Estimated by a model fitted to DFT

At the ML-predicted r²SCAN+rVV10 level, P4/mmm NbIr(101) on Pm-3m Ca3SnO(110) (remark: this method failed a lab check: work of separation) shows a work of separation W_sep of 1.5 J/m2.
At the ML-predicted r²SCAN+rVV10 level, Pnma Co2Si(101) on P6_3/m Sr3GaN3(10-11) (remark: this method failed a lab check: work of separation) shows a work of separation W_sep of 1.6 J/m2.